These calculated values have been blurred a little, so none is exact

According to approximate HSE06, the nearest-neighbour configuration of P occupying one Si site and the H_i defect in silicon has a defect-pair binding energy for P_Si(+1) + H_i(-1) → P_Si–H_i(0) of 0.85 eV.